Surrogate-model predictions

SnO2 (space group P42/mnm), interstitially diffusing In [+1], rutile | estimated HSE06 | activation energy for migration: 0.57 eV
AlAs (space group F-43m), Ga_Al-V_Al pair in the -3 charge state, zinc-blende | ML-predicted r2SCAN | kinetic barrier to long-range diffusion: 1.95 eV
GaAs (space group F-43m), vacancy-assisted Ni on Ga sites (with V_Ga) with charge 0, zinc-blende | ML-predicted r2SCAN | migration enthalpy: 2.36 eV
garnet Y3Al5O12, interstitial Sn atoms with charge 0 | surrogate r2SCAN | migration barrier: 0.7 eV
wurtzite GaN, Zr on Ga moving with a neighbouring V_Ga in charge state -2 | ML-estimated r2SCAN | diffusion barrier: 2.39 eV
bixbyite Sc2O3, mobile interstitial N [-1] | ML-r2SCAN | migration barrier: 1.44 eV
ZnS (space group F-43m), Zr_int in charge state +1, zinc-blende | ML-HSE06 | energy barrier for diffusion (excluding formation): 1.4 eV
La2O3, Cu(La) diffusing via V(La) with charge -5, hexagonal | surrogate HSE06 | migration barrier: 1.3 eV
3C-SiC, Mn on the C site paired with a C vacancy carrying total charge -1 | ML-HSE06 | rate-limiting migration barrier: 4.96 eV
BAs (space group F-43m), migration of interstitial nitrogen, zinc-blende, charge 0 | surrogate r2SCAN | hopping barrier for long-range diffusion: 1.48 eV
diamond, Y_C + V_C complex, q = -1 | ML-estimated HSE06 | migration barrier: 9.49 eV
LaAlO3 (space group R-3c), vanadium migration by the interstitial mechanism, rhombohedral, charge +1 | ML-hybrid DFT (HSE06) | migration barrier: 1.76 eV
rock-salt MgO, Fe_Mg–V_Mg complex in charge state +1 | estimated r2SCAN | migration barrier: 2.91 eV
LiTaO3, Ca interstitial [+2], rhombohedral | surrogate r2SCAN | hopping barrier for long-range diffusion: 2 eV
zinc-blende GaSb, -4 state of substitutional Ca on the Ga sublattice diffusing with a Ga vacancy | ML-predicted HSE06 | hopping barrier for long-range diffusion: 2.18 eV
fcc Cu, Cr_Cu–V_Cu pair | estimated r2SCAN | hopping barrier for long-range diffusion: 0.76 eV